According to ML-DFT-HSE06, a tellurium atom occupying an arsenic lattice site (Te_As) in ScAsO4 in #141 (remark: further charges may be stable) has an E(+1/0) - E_VBM of 4.11 eV.

According to ML-r²SCAN with HSE06 band edges, an aluminum-on-indium antisite defect (Al_In) in Li2InAlTe4 in #8 (remark: further charges may be stable) has an E(+1/0) - E_VBM of 0.01 eV.

At the ML-DFT-HSE06 level, a sulfur atom occupying an arsenic lattice site (S_As) in Ga8As7P in #216 (remark: further charges may be stable) shows an E(+1/0) - E_VBM of 1.50 eV.

At the ML-DFT-HSE06 level, an iron atom occupying an antimony lattice site (Fe_Sb) in SrSb2F12 in #2 (remark: further charges may be stable) shows an E(+1/0) - E_VBM of 0.90 eV.

At the ML-DFT-HSE06 level, F on S's site in Hg2S3 in Pnma (remark: further charges may be stable) shows an E(+1/0) - E_VBM of 0.96 eV.

At the ML-r²SCAN+rVV10 with HSE06 band edges level, a fluorine atom occupying a selenium lattice site (F_Se) in SnSe2 in #164 (remark: further charges may be stable) shows an E(+1/0) - E_VBM of 1.26 eV.

According to ML-r²SCAN with HSE06 band edges, hydrogen in an interstitial position (H_i) in MgZrIrIn in #216 (remark: further charges may be stable) has an E(+1/0) - E_VBM of 1.10 eV.

According to ML-DFT-HSE06, Sb on Sn's site in Mg2Cr2SnO6 in P-1 (remark: further charges may be stable) has an E(+1/0) - E_VBM of 1.84 eV.

At the ML-DD-RSH-CAM level, an oxygen vacancy defect (v_O) in Gd3InO6 in #36 (remark: further charges may be stable) shows an E(+1/0) - E_VBM of 4.33 eV.

At the ML-DFT-HSE06 level, a sulfur interstitial (S_i) in Mg4HgS5 in #119 (remark: further charges may be stable) shows an E(+1/0) - E_VBM of 0.64 eV.

According to ML-DD-RSH-CAM, a selenium vacancy defect (Va_Se) in CsPbVSe4 in #62 (remark: further charges may be stable) has an E(+1/0) - E_VBM of 1.71 eV.

At the ML-DFT-HSE06 level, a phosphorus atom occupying a silicon lattice site (P_Si) in Cu2SiSe3 in #9 (remark: further charges may be stable) shows an E(+1/0) - E_VBM of 0.29 eV.

At the ML-r²SCAN with HSE06 band edges level, a lanthanum atom occupying a strontium lattice site (La_Sr) in Sr4CaO5 in #87 (remark: further charges may be stable) shows an E(+1/0) - E_VBM of 4.90 eV.

At the ML-DFT-HSE06 level, a selenium-on-beryllium antisite defect (Se_Be) in ZnBeSe2 in #33 (remark: further charges may be stable) shows an E(+1/0) - E_VBM of 0.78 eV.

According to ML-r²SCAN+rVV10 with HSE06 band edges, a nitrogen atom occupying a selenium lattice site (N_Se) in Sr2GaInSe5 in #36 (remark: further charges may be stable) has an E(+1/0) - E_VBM of 0.63 eV.

According to ML-DFT-HSE06, a fluorine atom occupying a sulfur lattice site (F_S) in IrS2 in #62 (remark: further charges may be stable) has an E(+1/0) - E_VBM of 0.85 eV.